# A fitted model's guesses for materials that may not exist

ML-r²SCAN+rVV10 run on R-3c Ga2O3(01-12) on I-42d CuGaSe2(110) (remark: this method failed a lab check) finished: work of separation W_sep = 0.81 J/m2
ML-r²SCAN+rVV10 run on NaMgF₃ (010) on ScAlO₃ (100) (remark: this method failed a lab check) finished: work of separation W_sep = 1.69 J/m2
ML-r²SCAN+rVV10 run on P-3m1 La2O3(01-11) on F-43m BAs(100) (remark: this method failed a lab check) finished: work of separation W_sep = 1.51 J/m2
ML-r²SCAN+rVV10 run on FePt (101) on SrPd₅ (101̄0) (remark: this method failed a lab check) finished: work of separation W_sep = 3.63 J/m2
ML-r²SCAN+rVV10 run on P21/m HfS3(001) on Fm-3m Cu(111) (remark: this method failed a lab check) finished: work of separation W_sep = 1.36 J/m2
ML-r²SCAN+rVV10 run on R-3m PdCoO2(0001) on R-3m Bi(01-12) (remark: this method failed a lab check) finished: work of separation W_sep = 2.96 J/m2
ML-r²SCAN+rVV10 run on Na (111) on MgAl₂C₂ (101̄1) (remark: this method failed a lab check) finished: work of separation W_sep = 0.52 J/m2
ML-r²SCAN+rVV10 run on YGe₃ (010) on AlAs (110), fit 2 (remark: this method failed a lab check) finished: work of separation W_sep = 1.56 J/m2
ML-r²SCAN+rVV10 run on Nb₂Se (001) on KAgO (110) (remark: this method failed a lab check) finished: work of separation W_sep = 0.82 J/m2
ML-r²SCAN+rVV10 run on MgF₂ (101) on BAs (111)B, fit 2 (remark: this method failed a lab check) finished: work of separation W_sep = 0.48 J/m2
ML-r²SCAN+rVV10 run on Ru (0001) on HfC (100) (remark: this method failed a lab check) finished: work of separation W_sep = 3.58 J/m2
ML-r²SCAN+rVV10 run on BaWO₄ (001) on NdNbO₄ (010) (remark: this method failed a lab check) finished: work of separation W_sep = 1.30 J/m2
ML-r²SCAN+rVV10 run on VB₂ (101̄1) on GaSb (110) (remark: this method failed a lab check) finished: work of separation W_sep = 1.30 J/m2
ML-r²SCAN+rVV10 run on ZrSiSe (001) on BaMoO₃ (100) (remark: this method failed a lab check) finished: work of separation W_sep = 0.98 J/m2
ML-r²SCAN+rVV10 run on CoB (001) on Cu₂ZnSiS₄ (010) (remark: this method failed a lab check) finished: work of separation W_sep = 1.35 J/m2
ML-r²SCAN+rVV10 run on WC (101̄0) on Ba₂ZnN₂ (110), fit 4 (remark: this method failed a lab check) finished: work of separation W_sep = 1.39 J/m2
ML-r²SCAN+rVV10 run on MgF₂ (100) on BeO (101̄0), fit 3 (remark: this method failed a lab check) finished: work of separation W_sep = 0.89 J/m2
ML-r²SCAN+rVV10 run on Ru (101̄1) on MnAs (101̄0) (remark: this method failed a lab check) finished: work of separation W_sep = 3.33 J/m2
ML-r²SCAN+rVV10 run on Mg₂Si (110) on CdO (100) (remark: this method failed a lab check) finished: work of separation W_sep = 1.64 J/m2
ML-r²SCAN+rVV10 run on GeS (100) on BaS (100), fit 2 (remark: this method failed a lab check) finished: work of separation W_sep = 0.45 J/m2
ML-r²SCAN+rVV10 run on Fm-3m ThN(111) on P63/mmc Tb(0001) (remark: this method failed a lab check) finished: work of separation W_sep = 2.78 J/m2
ML-r²SCAN+rVV10 run on rhombohedral LaAlO₃ (0001) on AlP (110) (remark: this method failed a lab check) finished: work of separation W_sep = 1.73 J/m2
ML-r²SCAN+rVV10 run on BaCu₂Se₂ (001) on Na₂Te (111) (remark: this method failed a lab check) finished: work of separation W_sep = 0.71 J/m2
ML-r²SCAN+rVV10 run on SrZn₂As₂ (0001) on Ru (0001), fit 2 (remark: this method failed a lab check) finished: work of separation W_sep = 2.46 J/m2